Surrogate-model predictions for possibly hypothetical materials (not simulated directly).

When cubic NbN(100) on an orthorhombic GeS(100) substrate, coincidence cell 2 is calculated with ML-r2SCAN+rVV10 with HSE06 band edges (remark: this method failed a lab check), the n-type Schottky barrier height is 0.27 eV.
When P63/mmc Cr2AlC(0001) on P-6m2 GaSe(0001) is calculated with ML-r2SCAN+rVV10 with HSE06 band edges (remark: this method failed a lab check), the n-type Schottky barrier height is 0.95 eV.
When hexagonal PtSn(10-10) on a rhombohedral MgPSe3(0001) substrate is calculated with ML-r2SCAN+rVV10 with HSE06 band edges (remark: this method failed a lab check), the n-type Schottky barrier height is 0.76 eV.
When cubic LaS(100) on a rhombohedral BiI3(01-12) substrate is calculated with ML-r2SCAN+rVV10 with HSE06 band edges (remark: this method failed a lab check), the n-type Schottky barrier height is 0.05 eV.
When Pm-3m PrHg(100) on P42/mnm SnO2(101) is calculated with ML-r2SCAN+rVV10 with HSE06 band edges (remark: this method failed a lab check; 4f levels left out), the n-type Schottky barrier height is -0.55 eV.
When cubic LaRh2(100) on a cubic AlAs(100) substrate is calculated with ML-r2SCAN+rVV10 with HSE06 band edges (remark: this method failed a lab check), the n-type Schottky barrier height is 0.95 eV.
We ran ML-r2SCAN+rVV10 with HSE06 band edges on hexagonal TaSi2(0001) on a SnSe(010) [Cmcm] substrate (remark: this method failed a lab check) and found that its n-type Schottky barrier height is 0.00 eV.
We ran ML-r2SCAN+rVV10 with HSE06 band edges on cubic AuZn(110) on a 4H-CdBr2(0001) [4H polytype] substrate (remark: this method failed a lab check) and found that its n-type Schottky barrier height is 0.50 eV.
We ran ML-r2SCAN+rVV10 with HSE06 band edges on orthorhombic WTe2(001) on a hexagonal perovskite Ba5Ta4O15(0001) substrate, coincidence cell 2 (remark: this method failed a lab check) and found that its n-type Schottky barrier height is 2.76 eV.
We ran ML-r2SCAN+rVV10 with HSE06 band edges on α-Al(111) on a tetragonal CuAlS2(101) substrate (remark: this method failed a lab check) and found that its n-type Schottky barrier height is 1.59 eV.
We ran ML-r2SCAN+rVV10 with HSE06 band edges on Pmmn Cu3Ge(100) on I41/a SrZnF4(101) (remark: this method failed a lab check) and found that its n-type Schottky barrier height is 2.83 eV.
We ran ML-r2SCAN+rVV10 with HSE06 band edges on L21 Co2MnGe(100) on an orthorhombic RuP2(010) substrate (remark: this method failed a lab check) and found that its n-type Schottky barrier height is -0.03 eV.
When cubic ScPt3(111) on a cubic LaP(100) substrate is calculated with ML-r2SCAN+rVV10 with HSE06 band edges (remark: this method failed a lab check), the n-type Schottky barrier height is -0.41 eV.
We ran ML-r2SCAN+rVV10 with HSE06 band edges on monoclinic Ni3Sn4(001) on a columbite-type CaNb2O6(010) substrate, coincidence cell 2 (remark: this method failed a lab check) and found that its n-type Schottky barrier height is 1.02 eV.
When P63/mmc C(0001) on Cmcm Sr3Sn2O7(100) is calculated with ML-r2SCAN+rVV10 with HSE06 band edges (remark: this method failed a lab check), the n-type Schottky barrier height is 2.96 eV.
We ran ML-r2SCAN+rVV10 with HSE06 band edges on A15 W(110) on a polar orthorhombic ZrO2(210) substrate (remark: this method failed a lab check) and found that its n-type Schottky barrier height is 1.45 eV.
When β-Co(100) on a B1 MgO(100) substrate is calculated with ML-r2SCAN+rVV10 with HSE06 band edges (remark: this method failed a lab check), the n-type Schottky barrier height is 3.18 eV.
When Cu3Au-type NbIr3(110) on a cubic SrTiO3(100) substrate is calculated with ML-r2SCAN+rVV10 with HSE06 band edges (remark: this method failed a lab check), the n-type Schottky barrier height is 0.42 eV.
When monoclinic MoO2(10-1) on a sodalite-type Ca4Al6O13(100) substrate is calculated with ML-r2SCAN+rVV10 with HSE06 band edges (remark: this method failed a lab check), the n-type Schottky barrier height is 3.09 eV.
We ran ML-r2SCAN+rVV10 with HSE06 band edges on Pnma ZrGe(010) on F-43m SiGe(110) (remark: this method failed a lab check) and found that its n-type Schottky barrier height is 0.76 eV.
We ran ML-r2SCAN+rVV10 with HSE06 band edges on rutile-type RuO2(110) on a perovskite KTaO3(100) substrate (remark: this method failed a lab check) and found that its n-type Schottky barrier height is 1.03 eV.
When CsCl-type VTc(110) on a cubic AlAs(110) substrate is calculated with ML-r2SCAN+rVV10 with HSE06 band edges (remark: this method failed a lab check), the n-type Schottky barrier height is 0.61 eV.
We ran ML-r2SCAN+rVV10 with HSE06 band edges on H-phase Ti2AlN(0001) on a rhombohedral BiAlO3(11-20) substrate (remark: this method failed a lab check) and found that its n-type Schottky barrier height is 0.78 eV.
We ran ML-r2SCAN+rVV10 with HSE06 band edges on Fe2P-type Pd2Si(10-10) on a rhombohedral BaNiF6(11-20) substrate (remark: this method failed a lab check) and found that its n-type Schottky barrier height is 0.52 eV.